Approximate values from a learned model for known or invented materials:

When Ca₂Mg₄Te₃Se₃ (C2) is calculated with ML-HSE06+D3, the estimated band gap Eg is 3.04 eV.
When RbNaLu2O4 (P-6m2) is calculated with ML-HSE06, the estimated band gap Eg is 5.17 eV.
We ran ML-HSE06 on Ba₇Ti₇P₂O₂₄ (I-4m2) and found that its estimated band gap Eg is 2.68 eV.
When Hg2MnF8 (C2/m) is calculated with ML-HSE06, the estimated band gap Eg is 3.66 eV.